Surrogate-model predictions for possibly hypothetical materials (not calculations).

Calculations on AgHPO3·2H2O [P212121] with ML-r2SCAN yield an effective mass of electrons of 2.24 m0.